Formula	Symmetry	Functional	Result
Ga2B5	P6/m	ML-r2SCAN	formation energy from the elements 0.16 eV per atom
AcAlSi2O7	Cc	ML-r2SCAN	bulk elastic modulus 102 GPa